| Compound | Functional | Remark | Static dielectric constant |
|---|---|---|---|
| a-SiO2-K2O-Al2O3 (molar ratio 70.1:26.6:3.2) | ML-DFT-r2SCAN | a learned potential made the glass | 6.06 |
| a-TiO2-ZrO2-BaO (molar ratio 50:46:4) | ML-DFT-r2SCAN | a learned potential made the glass | 25.7 |
| amorphous Ta79Ti9Nb7La5 oxide | ML-DFT-r2SCAN | a learned potential made the glass | 20.3 |
| a-ZrO2-Al2O3-GeO2 (molar ratio 64.2:23.5:12.3) | ML-DFT-r2SCAN | a learned potential made the glass | 16.2 |
| amorphous Zn39La35Sn26 oxide | ML-DFT-r2SCAN | a learned potential made the glass | 18.3 |
| a-La2O3-Nb2O5-HfO2 (molar ratio 36.6:26:37.4) | ML-DFT-r2SCAN | a learned potential made the glass | 22.4 |
| amorphous Hf53N26Si21 oxide | ML-DFT-r2SCAN | a learned potential made the glass | 12.5 |
| a-SnO2-Al2O3-SiO2-Ga2O3 (molar ratio 52.6:25:19.2:3.2) | ML-DFT-r2SCAN | a learned potential made the glass | 10.6 |